Estimated by a model fitted to DFT

| Crystal | Space group | Case | Theory | Remark | Result |
|---|---|---|---|---|---|
| 2H-tungsten(IV) selenide | - | (Mg_W–Cd_W) defect complex | ML-estimated DFT-HSE06 | - | binding energy of the complex for Cd_W^{1-} + Mg_W^{2-} -> (Cd_W-Mg_W)^{3-} (> 0 is attractive) -0.01 eV |
| beta-trisilicon tetranitride | - | (C_i–Zr_Si) defect complex | ML-DFT-HSE06 | shallow levels aren't counted | (2-/3-) CTL above the VBM 5.74 eV |
| wurtzite GaN | P63mc | Fe on Ga's site next to Nb on Ga's site | ML-estimated DFT-HSE06 | - | binding energy of the complex for Fe_Ga^{0} + Nb_Ga^{0} -> (Fe_Ga-Nb_Ga)^{0} (> 0 is attractive) 0.69 eV |
| cubic indium sesquioxide | - | (Ga_In–Ba_In) defect complex | ML-estimated DFT-HSE06 | - | binding energy of the complex for neutral pair from neutral constituents (> 0 is attractive) 0.63 eV |
| magnesia | - | (Mn_Mg–Ga_Mg) defect complex | surrogate DFT-HSE06 | - | binding energy of the complex for Ga_Mg^{1-} + Mn_Mg^{1-} -> (Ga_Mg-Mn_Mg)^{2-} (> 0 is attractive) 0.11 eV |
| elemental silicon | - | (Cr_i–Ag_Si) defect complex | ML-estimated DFT-HSE06 | - | binding energy of the complex for neutral pair from neutral constituents (> 0 is attractive) 1.76 eV |
| SiO2 | P3221 | N migration by the interstitial mechanism, α-quartz, charge +3 | surrogate DFT-r2SCAN | - | migration barrier 1.19 eV |
| gallium(III) arsenide | - | (Li_i–v_As) defect complex | estimated DFT-HSE06 | - | binding energy of the complex for E_F at the CBM (> 0 is attractive) 0.98 eV |
| zinc-blende ZnS | - | diffusion of interstitial hafnium, q = +2 | ML-estimated DFT-r2SCAN | - | migration barrier 1.3 eV |
| zinc-blende carborundum | - | (Sn_C–Be_Si) defect complex | estimated DFT-HSE06 | - | binding energy of the complex for Be_Si^{0} + Sn_C^{1+} -> (Be_Si-Sn_C)^{1+} (> 0 is attractive) 3.26 eV |
| rutile germanium oxide | P4_2/mnm, #136 | (Mg_Ge–Be_Ge) defect complex | ML-predicted DFT-HSE06 | shallow levels aren't counted | (1-/2-) CTL above the VBM 1.38 eV |
| monoclinic HfO2 | P21/c | interstitial Co next to interstitial Mn | estimated DFT-HSE06 | - | binding energy of the complex for Co_i^{1+} + Mn_i^{0} -> (Co_i-Mn_i)^{1+} (> 0 is attractive) 0.41 eV |
| tetragonal strontium titanium oxide | - | diffusion of interstitial tungsten, q = +4 | ML-predicted DFT-r2SCAN | - | migration barrier 2.77 eV |
| alpha-stannous oxide | P4/nmm, #129 | (N_i–N_O) defect complex | ML-predicted DFT-HSE06 | - | binding energy of the complex for N_O^{1-} + N_i^{1+} -> (N_O-N_i)^{0} (> 0 is attractive) 1.05 eV |
| hafnon (hafnium orthosilicate) | - | (As_Hf–Ag_Hf) defect complex | surrogate DFT-HSE06 | shallow levels aren't counted | (4-/6-) CTL above the VBM 6.55 eV |
| wurtzite AlN | P63mc | Ge on Al's site next to Ta on Al's site | surrogate DFT-HSE06 | shallow levels aren't counted | (3+/2+) CTL below the CBM 2.62 eV |
| zinc-blende ZnSe | F-43m | In on Zn's site next to a vacancy of Zn | ML-estimated DFT-HSE06 | - | binding energy of the complex for In_Zn^{1+} + v_Zn^{1-} -> (In_Zn-v_Zn)^{0} (> 0 is attractive) 0.57 eV |
| gallium(III) antimonide | - | diffusion of the Hf_Ga-v_Ga complex, q = 0 | estimated DFT-HSE06 | - | migration barrier 1.89 eV |
| 2H-MoS2 | P63/mmc | Ga on Mo's site next to Te on S's site | ML-estimated DFT-HSE06 | - | binding energy of the complex for Ga_Mo^{3-} + Te_S^{0} -> (Ga_Mo-Te_S)^{3-} (> 0 is attractive) 0.23 eV |
| beta-gallia | - | (Sb_Ga–Cl_O) defect complex | estimated DFT-HSE06 | - | binding energy of the complex for Cl_O^{1+} + Sb_Ga^{2+} -> (Cl_O-Sb_Ga)^{3+} (> 0 is attractive) -1.09 eV |
| alpha-aluminium oxide | - | (Ni_i–H_i) defect complex | ML-estimated DFT-HSE06 | - | binding energy of the complex for neutral pair from neutral constituents (> 0 is attractive) 1.02 eV |
| ZnTe | - | zinc-site boron paired with zinc-site germanium | surrogate DFT-HSE06 | - | binding energy of the complex for neutral pair from neutral constituents (> 0 is attractive) 0.3 eV |
| cubic boron nitride | F-43m, #216 | (F_i–Al_B) defect complex | estimated DFT-HSE06 | - | binding energy of the complex for neutral pair from neutral constituents (> 0 is attractive) 0.6 eV |
| cassiterite (stannic oxide) | - | (Ta_Sn–P_O) defect complex | surrogate DFT-HSE06 | shallow levels aren't counted | (2+/1+) CTL above the VBM 1.7 eV |
| InGaZnO4 | P2/m | Ba on In's site next to Si on In's site, an ordered alloy | ML-DFT-HSE06 | - | binding energy of the complex for Ba_In^{1-} + Si_In^{1+} -> (Ba_In-Si_In)^{0} (> 0 is attractive) 0.79 eV |
| rutile titania | - | diffusion of interstitial chlorine, q = +3 | ML-estimated DFT-HSE06 | - | migration barrier 1.27 eV |
| aluminium arsenide | - | (v_As–Hf_Al) defect complex | ML-predicted DFT-HSE06 | - | binding energy of the complex for neutral pair from neutral constituents (> 0 is attractive) 2 eV |
| cubic dicopper oxide | Pn-3m, #224 | (Sr_Cu–Na_Cu) defect complex | ML-estimated DFT-HSE06 | - | binding energy of the complex for Na_Cu^{0} + Sr_Cu^{1+} -> (Na_Cu-Sr_Cu)^{1+} (> 0 is attractive) 0.19 eV |
| bixbyite yttrium(III) oxide | - | diffusion of interstitial iodine, q = +3 | ML-estimated DFT-r2SCAN | - | migration barrier 1.79 eV |
| zinc(II) oxide | - | (Mn_i–Mg_Zn) defect complex | ML-predicted DFT-HSE06 | - | binding energy of the complex for neutral pair from neutral constituents (> 0 is attractive) 0.04 eV |
| monoclinic ordered Hf0.5Zr0.5O2 | Pc, #7 | (Sc_Hf–Ge_Zr) defect complex, chemically ordered alloy | ML-predicted DFT-HSE06 | shallow levels aren't counted | (1-/3-) CTL above the VBM 4.32 eV |
| ordered zinc-blende Si0.5Ge0.5 | - | diffusion of interstitial magnesium, q = 0 | estimated DFT-r2SCAN | - | migration barrier 1.34 eV |